# Approximate values from a learned model for possibly hypothetical materials

Ba2MgBiAs in Pmma, #51 by ML-r2SCAN+rVV10 -> E_f -1.12 eV atom⁻¹
CsTaTe3 in P63/mmc, #194 by ML-r2SCAN+rVV10 -> E_f -0.72 eV atom⁻¹
HoScRh8C4N4 in Cm, #8 by ML-r2SCAN -> shear modulus of elasticity 78 GPa
BaLa2ZnS5 in I4/mcm, #140, Ca at the Zn position, growth conditions most conducive to defect formation by ML-r2SCAN with HSE06 band edges (remark: further charges may be stable) -> defect formation energy at mid-gap 1.60 eV
3C-SiC(100) with a Gd3Si5 overlayer by ML-r2SCAN -> interfacial energy 1.88 J m-2
LaGaO3/CaZrxTi1−xO3 (x = 0.75) heterostructure (substrate: PbSnO3(001)) by an ML model of a dielectric-dependent hybrid + SOC (remark: this method failed a lab check) -> valence band offset Ev(LaGaO3) − Ev(CaZr0.75Ti0.25O3) 0.29 eV
cubic C(110) covered by trigonal MgBr2(0001), lattice match 2 by ML-r2SCAN+rVV10 with HSE06 band edges -> valence band offset Ev(MgBr2) − Ev(C) -1.17 eV
Nb7In in Im-3m, #229, neutral vacancy on the Nb sublattice, niobium-rich environment by ML-r2SCAN -> energy of formation 2.32 eV
amorphous Hf64Zn24Mg10Cu2 oxide by ML-r2SCAN (remark: a learned potential made the glass) -> εs 17.8
Mn2O(PO4) in Pnma, #62 by ML-r2SCAN+U -> shear modulus of elasticity 44.7 GPa
cubic Ge(111) covered by trigonal HfS2(0001), lattice match 2 by ML-r2SCAN+rVV10 with HSE06 band edges -> valence band offset Ev(HfS2) − Ev(Ge) -1.24 eV
Ge(111) with a Mg2Y overlayer by ML-r2SCAN with HSE06 band edges (remark: this method failed a lab check) -> n-type Schottky barrier height 0.41 eV
ZnGeF6 in R-3, #148, vacancy on the F sublattice by ML-HSE06 (remark: further charges may be stable) -> (0/-1) defect level above the top of the valence band 5.34 eV
monolayer HfS2 on Ti(10-10) by ML-r2SCAN+rVV10 with HSE06 band edges (remark: this method failed a lab check) -> n-type Schottky barrier height 0.62 eV
Ba3In2Fe3Ir9Au7 in R-3m by ML-r2SCAN -> bulk modulus B0 121 GPa
GaN–a-PrBO3 interface by ML-r2SCAN with hybrid band edges (remark: a learned potential made the glass; this method failed a lab check; 4f levels left out) -> conduction-band offset ΔEc (barrier for electrons) 2.53 eV
Na3Fe4CrO9(111) in C2/c, #15, from the bulk band edges by ML-r2SCAN+rVV10 -> E_vac − E_VBM 4.37 eV
As2MnSO6(100) in Fm-3m, #225 by ML-r2SCAN+U -> E_vac − E_VBM 6.14 eV
Cu2ZnSnSeS3 in P1, #1, F at the Se position, growth conditions most conducive to defect formation by ML-r2SCAN with HSE06 band edges (remark: further charges may be stable) -> defect formation energy at mid-gap 1.21 eV
LaRh6GeAs3 in P-6m2, #187 by ML-r2SCAN -> E_f -0.77 eV atom⁻¹
P42/mnm MgF2(100) on Fddd RuAl2(111) by ML-r2SCAN+rVV10 (remark: this method failed a lab check) -> ideal work of separation (W_sep) 0.65 J m-2
ML PdSe2 on a Pd(111) electrode by ML-r2SCAN+rVV10 -> work of adhesion W_adh for rigid separation 1.81 J m-2
Sc2RuP(100) in Pm, #6 by ML-r2SCAN -> E_surf 1.31 J m-2
Rb2CaBr4 in Pbca, #61 by ML-r2SCAN+rVV10 -> conduction-band effective mass 0.39 m0
MgSnGe2Se4 in R-3m, #166 by ML-r2SCAN+rVV10 -> bulk modulus B0 60 GPa
SrAgScTe3 in P21/m, Mg on Sc's site by ML-HSE06 (remark: further charges may be stable) -> (+1/0) defect level above the top of the valence band 0.01 eV
HoV2W2 in I4/mmm by ML-r2SCAN -> shear modulus of elasticity 52 GPa
CdZn7Se8 in F-43m, Zr on Cd's site, in the growth that favours it most by ML-r2SCAN with HSE06 band edges (remark: further charges may be stable) -> defect formation energy at mid-gap 1.03 eV
non-crystalline Si0.4Ca0.37P0.23Ox by ML-r2SCAN with HSE06's shift (remark: a learned potential made the glass; this method failed a lab check) -> estimated Tauc optical gap 6.94 eV
W2CoPd in P4/mmm, #123 by ML-r2SCAN -> estimated Eg 0.00 eV
Sr6Cd5 in I4/mmm, #139 by ML-r2SCAN -> room-temperature resistivity 38.2 micro-ohm cm
Pb2FCl3(10-1) in C2/m, #12 by ML-r2SCAN+rVV10 -> E_surf 0.24 J m-2